A fitted model's guesses (not first-principles results)

crystal; space group; functional; conduction-band effective mass [m0]
BaHgO2; #166; ML-r2SCAN+rVV10; 0.74